Machine-learning estimates, not calculations

Crystal	Symmetry	Case	Theory	Remark	Result
theta-Al2O3	-	nitrogen substituting for oxygen beside silver at an aluminum site	ML-estimated HSE06	shallow levels aren't counted	(+1/0) level measured from the valence band maximum 1.83 eV
monoclinic HfO2	P21/c	Nb substituting for Hf next to W substituting for Hf	ML-estimated HSE06	shallow levels aren't counted	thermodynamic -1/-2 level above the valence band 5.1 eV